Approximate values from a learned model

CsGdS4 [No. 125] by ML-r²SCAN+rVV10 → enthalpy of formation -1.47 eV atom⁻¹
ordered Sr2Ge0.5Si0.5 [No. 166] by ML-LAK → enthalpy of formation -0.49 eV atom⁻¹
Ti2Ga6CuRu9C6 [Cmmm] by ML-r2SCAN → enthalpy of formation -0.23 eV atom⁻¹
PdAu2 [No. 166] by ML-r2SCAN → enthalpy of formation -0.05 eV atom⁻¹
Mg3TiZnIn4Cu3 [R3m] by ML-r2SCAN → enthalpy of formation -0.12 eV atom⁻¹
Fe2Co3NiAlSi [R3m] by ML-r2SCAN → enthalpy of formation -0.38 eV atom⁻¹
GePt2O6 [No. 60] by ML-r2SCAN → enthalpy of formation -0.98 eV atom⁻¹
La2Ag2GeSi [No. 215] by ML-r2SCAN → enthalpy of formation -0.56 eV atom⁻¹
Pd13In3 [No. 25] by ML-r2SCAN → enthalpy of formation -0.36 eV atom⁻¹
Li2AgRhF8 [No. 65] by ML-r²SCANh → enthalpy of formation -2.10 eV atom⁻¹
ScHf(CN2)2N [No. 12] by ML-r²SCAN+rVV10 → enthalpy of formation -1.02 eV atom⁻¹
Ba2GeTe4 [No. 40] by ML-r²SCAN+rVV10 → enthalpy of formation -1.24 eV atom⁻¹